According to ML-r²SCAN with hybrid band edges, LuTaO₄ on a 1L MoSe₂ substrate (remark: a learned potential made the glass; this method failed a lab check) has an electron barrier height of 1.68 eV. According to ML-r²SCAN with hybrid band edges, after melting in r²SCAN, amorphous Y0.9Hf0.1O1.55 on SiGe (remark: this method failed a lab check) has an electron barrier height of 1.96 eV. At the ML-r²SCAN with hybrid band edges level, Ti₀.₂Ge₀.₈O₂ on a GaN substrate (remark: a learned potential made the glass; this method failed a lab check) shows an electron barrier height of 1.31 eV. At the ML-r²SCAN with hybrid band edges level, amorphous Hf0.9In0.1O1.95 on monolayer WSe2 (remark: a learned potential made the glass; this method failed a lab check) shows an electron barrier height of 1.16 eV. At the ML-r²SCAN with hybrid band edges level, Hf₀.₈Mg₀.₂O₁.₁N₀.₄₇ on an InGaAs₂ substrate (remark: a learned potential made the glass; this method failed a lab check) shows an electron barrier height of 2.30 eV. At the ML-r²SCAN with hybrid band edges level, amorphous Sn0.7Nd0.3O1.85 on 4H-SiC (remark: a learned potential made the glass; this method failed a lab check; 4f levels left out) shows an electron barrier height of -1.48 eV. According to ML-r²SCAN with hybrid band edges, In₀.₉Ti₀.₁O₁.₅₅ on a GaN substrate (remark: a learned potential made the glass; this method failed a lab check) has an electron barrier height of -1.34 eV. According to ML-r²SCAN with hybrid band edges, Y₀.₇Ti₀.₃O₁.₄₁N₀.₁₆ on a GaAs substrate (remark: a learned potential made the glass; this method failed a lab check) has an electron barrier height of 1.49 eV.